Estimates for ideal, clean interfaces

Calculations on Pm-3m SrTiO3(110) on I4/m Ga2Te5(101) with ML-predicted r²SCAN+rVV10 yield a separation work of 0.85 J m-2.
Calculations on tetragonal strontium orthotitanate (001) on perovskite gadolinium scandate (001) with ML-predicted r²SCAN+rVV10 yield a separation work of 1.09 J m-2.
With ML-predicted r²SCAN+rVV10, we obtain for orthorhombic CaAg(010) on hexagonal zinc(10-10) a separation work of 1.56 J m-2.
With ML-predicted r²SCAN+rVV10, we obtain for cubic barium fluoride (110) on cubic cesium hydride (110) a separation work of 0.67 J m-2.
Calculations on P-3m1 CaMg2Sb2(10-11) on Pnma PbCl2(100) with ML-predicted r²SCAN+rVV10 yield a separation work of 0.35 J m-2.
With ML-predicted r²SCAN+rVV10, we obtain for tetragonal titanium diantimonide (110) on cubic trimolybdenum silicide (110) a separation work of 3.54 J m-2.
With ML-predicted r²SCAN+rVV10, we obtain for hexagonal nickel arsenide (10-10) on orthorhombic strontium pyrotantalate (010) (remark: this method failed a lab check: work of separation) a separation work of 0.34 J m-2.
Calculations on hexagonal terbium(10-10) on cubic lithium chloride (100) with ML-predicted r²SCAN+rVV10 (remark: this method failed a lab check: work of separation) yield a separation work of 0.4 J m-2.